Estimates, from a fitted model

# ML-estimated a-axis length [ångströms]; ML-estimated Debye temperature [K]; ML-estimated bulk modulus [GPa]; ML-estimated melting point T_m [K]; ML-estimated atomic volume [Å³]
PFe<sub>5</sub>In (space group P4/mmm): 4.82, 350, 130, 1290, 12.96
CaPd3 (space group Pm-3m): 4.16, 260, 120, 1601, 16.92
BaYCoCuTe5 (space group P4/mmm): 7.1, 190, 41, 1274, 28.0
Ag<sub>2</sub>EuF<sub>6</sub> (space group P4<sub>2</sub>/mnm): 6.26, 220, 57, 939, 14.77
Ba<sub>3</sub>Y<sub>2</sub>Au<sub>6</sub>O<sub>15</sub> (space group Ia-3): 8.7, 280, 100, 1587, 15.07
Zr6Ni16Ge7 (space group Fm-3m): 8.8, 360, 170, 1668, 13.61
Na<sub>3</sub>As<sub>0.05</sub>P<sub>0.95</sub>W<sub>12</sub>O<sub>40</sub> (space group Pn-3m): 9.3, 360, 120, 1333, 13.59
Ni<sub>2.25</sub>Cu<sub>0.75</sub>Bi<sub>2</sub>Pb<sub>3</sub>WO<sub>14</sub> (space group P321): 7.5, 280, 100, 1216, 13.16
Ti2CeGa4 (space group I4/mmm): 7.1, 340, 100, 1541, 18.38
PrSiNi (space group I4<sub>1</sub>md): 4.23, 270, 110, 1559, 19.64
B<sub>0.3</sub>C<sub>0.7</sub> (space group Fd-3m): 5.42, 1100, 230, 2007, 7.67
Na<sub>3</sub>PS<sub>3</sub> (space group P2<sub>1</sub>3): 9.2, 280, 25, 912, 22.0
Mn<sub>2.7</sub>Fe<sub>0.3</sub>ZnN<sub>0.96</sub> (space group Pm-3m): 4.21, 420, 140, 1347, 11.91
Sm<sub>4</sub>NiI (space group F-43m): 11.8, 180, 41, 1153, 29.6
SeEuAg<sub>2</sub> (space group Fm-3m): 6.25, 180, 55, 1298, 23.4
FeCoPO (space group P4/nmm): 4.18, 510, 180, 1494, 10.85